Surrogate-model predictions

Calculations on B on Si's site next to Cl on C's site in 3C-SiC (F-43m) with estimated DFT-HSE06 yield a binding energy (positive if they attract) (B_Si(-1) + Cl_C(+3) → B_Si–Cl_C(+2)) of 3.07 eV.
With ML-DFT-HSE06, we obtain for a fluorine interstitial neighboring a nitrogen interstitial in monoclinic hafnium oxide (remark: shallow levels aren't counted) a transition level above valence band (+2/+1) of 1.44 eV.